Estimated by a model fitted to DFT

With estimated r²SCAN+rVV10, we obtain for Fm-3m NdTe(100) on P63/mmc V2AlC(0001) a work of separation of 2.32 J/m².
With estimated r²SCAN+rVV10, we obtain for a SrMg(100) (Pm-3m)/LaB6(111) (Pm-3m) junction a work of separation of 1.41 J/m².